Surrogate-model predictions

| Compound | Method | Remark | Result |
|---|---|---|---|
| Pnnm OsSb2(101) with a Cmcm TaB(010) overlayer | surrogate r²SCAN+rVV10 | this method failed a lab check: work of separation | work of separation per unit area 3.8 J m⁻² |
| R-3m Pt2Te3(0001) with a Pm-3m HoTl(111) overlayer | surrogate r²SCAN+rVV10 | - | work of separation per unit area 1.6 J m⁻² |
| Cmcm YGe(010) on Pmmn CuTe(001) | surrogate r²SCAN+rVV10 | - | work of separation per unit area 1.2 J m⁻² |
| Im-3m Cr(100) with an I41md NbAs(001) overlayer | surrogate r²SCAN+rVV10 | - | work of separation per unit area 3.7 J m⁻² |
| Pm-3m LaCd(110) on I4/mmm HfH2(101) | surrogate r²SCAN+rVV10 | - | work of separation per unit area 1.7 J m⁻² |
| Pd(001) on Al-ended Ta2AlC(0001) (211 MAX structure) | surrogate r²SCAN+rVV10 | this method has passed no lab check, and failed one on pairs that react | interface separation energy 5.3 J m⁻² |
| C2/m Ga2O3(100) on I-42d AgGaTe2(103) | surrogate r²SCAN+rVV10 | - | work of separation per unit area 0.4 J m⁻² |
| Pm-3m Pd3Sn(100) with a Fm-3m LaH2(111) overlayer | surrogate r²SCAN+rVV10 | - | work of separation per unit area 2.9 J m⁻² |
| Pnma Mg2SiO4(100) with a Cmcm CaPtO3(011) overlayer | surrogate r²SCAN+rVV10 | - | work of separation per unit area 1.3 J m⁻² |
| P63/mmc C(0001) on Pnma SrCaSn(001) | surrogate r²SCAN+rVV10 | this method failed a lab check: work of separation | work of separation per unit area 0.6 J m⁻² |
| I4/mmm Cs2HgO2(110) with a R-3m KLaO2(0001) overlayer | surrogate r²SCAN+rVV10 | - | work of separation per unit area 0.4 J m⁻² |
| I-42m Zr3GeO8(001) with an Im-3m Nb(100) overlayer | surrogate r²SCAN+rVV10 | this method failed a lab check: work of separation | work of separation per unit area 3.2 J m⁻² |